Surrogate-model predictions for materials that may not exist:

With ML-DFT (r2SCAN), we obtain for a (110) slab of Sr₃AlN₃ (Cmce, orthorhombic) a surface energy of 0.87 J/m2. With ML-DFT (r2SCAN), we obtain for Cl-doped Al at 700 K a ΔG_seg (bulk → GB) of -1.40 eV. Calculations on Li2SnTeO6 (Pnn2) with ML-r2SCAN+rVV10 yield an estimated E_gap of 3.07 eV. With ML-DFT (r2SCAN), we obtain for Ir₂₁PdPt₇Rh₃ (P1̄, triclinic) a modulus of rigidity of 168 GPa. Calculations on the CrB-type TaB(101)/Ta(110) interface with ML-r2SCAN+rVV10 (remark: this method failed a lab check) yield an ideal work of separation (W_sep) of 4.90 J/m2. With ML-DFT (r2SCAN), we obtain for In₄(C₄H₁₀S)F₁₂·H₂O (P1, triclinic) an E_form of -1.43 eV/atom. With ML-DFT (r2SCAN), we obtain for a Nb₃Rh/SiGe(100) Schottky junction an interface energy of 0.17 J/m2. With ML-DFT (r2SCAN), we obtain for Nb4GaB2P (P-6m2) an estimated E_gap of 0.00 eV. Calculations on Ba₂Cd₆Te₅O₂₁ (Pc, monoclinic) with ML-hybrid DFT (HSE06) yield a high-frequency dielectric constant of 4.04. Calculations on Sc₆SnGe₂Se₃ (C2/m, monoclinic) with ML-DFT (r2SCAN) yield a bulk modulus of 76 GPa. Calculations on an Al₀.₈₁₂₅In₀.₁₈₇₅Sb/In₀.₃₇₅Al₀.₂₅Ga₀.₃₇₅As heterostructure (substrate: InAs(001)) with ML-HSE06 + spin-orbit coupling (remark: this method failed a lab check) yield a conduction-band offset (second layer minus the first layer) of -0.99 eV. With ML-DFT (r2SCAN), we obtain for Tm₂CdO₂Cl₄ (P3̄m1, trigonal) a static dielectric constant ε0 of 8.1. Calculations on Ca₅Sb₂O₁₀ (Pm, monoclinic) with ML-DFT (r2SCAN) yield an electron effective mass of 0.53 m_0. With ML-r2SCAN+rVV10 with HSE06 band edges, we obtain for trigonal BaZnO₂(101̄0) grown on cubic BeSe(110) a valence-band offset (film minus the substrate) of -1.05 eV. With ML-hybrid DFT (HSE06), we obtain for Mg₃Ga₂N₄ (P3̄m1, trigonal) (remark: without LO-TO splitting) a maximum zone-center phonon frequency (no LO-TO splitting) of 764 1/cm. Calculations on LiFe₂Pt₉ (P4/mmm, tetragonal) with ML-DFT (r2SCAN) yield a ħω_p of 4.58 eV. With ML-r2SCAN+U, we obtain for Gd₂MgCoO₆ (R3̄, rhombohedral) a mh of 2.56 m_0. With ML-DFT (r2SCAN), we obtain for Ca6Y2O9 (P-31m) a mh of 2.38 m_0. Calculations on a Ge/Ga₀.₁₈₇₅Al₀.₈₁₂₅As heterostructure (substrate: AlP(001)) with ML-HSE06 + spin-orbit coupling (remark: this method failed a lab check) yield a conduction-band offset (second layer minus the first layer) of -0.23 eV. With ML-r2SCAN+rVV10, we obtain for non-crystalline In₀.₈₄Si₀.₁₁Zn₀.₀₅O₁.₅₃ (remark: a learned potential made the glass) an elastic modulus of 103 GPa. With ML-DFT (r2SCAN), we obtain for a (100) slab of Ge₃NiN (Pm3̄m, cubic) a WF of 4.52 eV. Calculations on the (001) surface of Ag5S (P4/mmm) with ML-RPBE yield an adsorption energy of atomic nitrogen at the GGA-RPBE level of 2.37 eV. Calculations on non-crystalline Mg₀.₃₃Te₀.₃₂Al₀.₂₅Si₀.₁O₁.₅₄₅ with ML-r2SCAN with HSE06's shift (remark: a learned potential made the glass; this method failed a lab check) yield an estimated Tauc band gap of 4.16 eV. Calculations on the RhLa–amorphous ZrO₂ interface with ML-DFT (r2SCAN) (remark: a learned potential made the glass) yield an ideal work of separation with unrelaxed surfaces of 3.10 J/m2. Calculations on the cubic YPd₃(111)/hexagonal perovskite Ba₅Nb₄O₁₅(0001) interface with ML-r2SCAN+rVV10 (remark: this method failed a lab check) yield a separation work of 1.25 J/m2. With ML-DFT (r2SCAN), we obtain for a neutral Se vacancy (V_{Se}) in AgPtSbSe₂ (R32, rhombohedral) (Se-rich growth conditions) a defect formation energy of 1.78 eV. Calculations on CrTeBr (Pnma, orthorhombic) (T = 300 K) with ML-r2SCAN+rVV10 yield a lattice thermal conductivity κl in the absence of isotopic disorder of 5.8 W/mK. Calculations on a (213̄1) slab of tristrontium aluminate (R3̄c, rhombohedral) with ML-DFT (r2SCAN) yield a surface energy of 1.25 J/m2. Calculations on thallium magnesium fluoride (P6₃/mmc, hexagonal) with ML-r2SCAN+rVV10 yield an E_form of -3.15 eV/atom. Calculations on LuHf₃C₄ (Cmmm, orthorhombic) with ML-DFT (r2SCAN) yield a modulus of rigidity of 165 GPa. Calculations on an interstitial H atom (Hᵢ) in aluminum iodide (R3̄c, rhombohedral) with ML-r2SCAN with HSE06 band edges (remark: further charges may be stable) yield an ε(0/-) − Ev of 1.42 eV. With ML-DFT (r2SCAN), we obtain for Ba₂Si₂Ni₃Ge₂Pd₃ (Amm2, orthorhombic) a ħω_p of 3.59 eV.